Estimates, from a fitted model

Columns: ML-estimated shear modulus [GPa]; ML-estimated heat conductivity [W/(m K)]; ML-estimated formation energy [eV/atom]; ML-estimated hardness [HV]
Eu₂Nd₃ | 11.6 5.5 -0.04 37.5
Ba₀.₉₂Ni₄Sn₆.₈₉Sb₅.₁₁ | 43.2 17.2 -0.32 485
K₃DyP₂ | 12.2 1.48 -0.8 148
HoCrTeO₆ | 80 4.57 -2.4 917
Sm2MgSnO6 | 80 3.53 -3.2 875
Cr₂V₂O₁₁ | 23.4 3.41 -1.9 409
MnCu₂Si | 48.0 26.9 -0.13 437
tetragonal DyTe₂Rh₂C (#139) | 38.9 2.60 -0.64 431
Sr0.147Mn0.833Mg0.01Ca0.01CO3 | 41.9 2.76 -2.0 297
GdAu₅ | 31.0 41.2 -0.39 225
MnSiF₂ | 29.6 5.5 -2.2 361
BaNb₂O₄ | 88 6.4 -2.9 1072
Zn₂Si | 51 8.5 -0.06 610
XeO₂ | 11.4 3.39 0.13 216
Tb₃CoC | 35.2 2.20 -0.37 497
hexagonal HfCd₂ (#191) | 43.4 20.5 -0.13 288
Zr₂CBr | 65 21.0 -1.3 649
LaAsS | 44.4 2.07 -1.8 343
BaSb₆H₂O₁₁ | 17.8 1.13 -1.6 278
Ni0.95Mn0.05Fe2O4 | 64 8.2 -1.6 838
Li₂SiTi₅ | 53 5.6 -0.29 598
cubic Ce₃P₅O₁₂ (#217) | 31.0 2.74 -2.8 634
NbCrS4 | 32.7 5.1 -1.0 392
In₀.₀₃IrPb₀.₉₇ | 51 14.3 0.08 364
Pb₂GeO₄ | 21.0 1.61 -1.5 333
Sr2HfSb2F18 | 19.4 1.14 -3.2 210
LaCo₂ | 26.5 11.4 -0.10 366
Pr₀.₂Er₀.₈ | 24.2 8.4 -0.08 64
BaYbClO2 | 38.8 2.77 -3.4 457
Ba0.92Cu4Sn7Sb5 | 31.6 12.3 -0.19 320
cubic CoCuC (#225) | 71 16.2 0.25 639
K₃CdFe₂Cu₃F₁₅ | 22.9 1.41 -2.4 309